CoGe$_{16}$H$_{20}$N$_{14}$S$_2$ [P$\bar{1}$, #2]; ML-r²SCAN+rVV10; bulk modulus K 26.7 GPa
AcCsKLaO$_4$ [Cm, #8]; ML-DFT-HSE06; estimated band gap E$_g$ 4.00 eV
zinc iodate [P2$_1$, #4]; ML-DFT-r2SCAN (remark: without LO-TO splitting); highest phonon wavenumber at q = 0 (without LO–TO splitting) 812 cm^-1
amorphous Ta$_{0.57}$Si$_{0.2}$Zr$_{0.12}$Ba$_{0.11}$O$_{2.175}$; ML-DFT-r2SCAN (remark: a learned potential made the glass); dielectric constant κ (static) 14.5